Estimates for ideal, clean interfaces

We ran ML-estimated r2SCAN+rVV10 on Im-3m Cs(100) on F-43m ZnTe(100) (remark: this method failed a lab check: work of separation) and found that its work per unit area to separate the interface into two free surfaces is 1.02 J m⁻².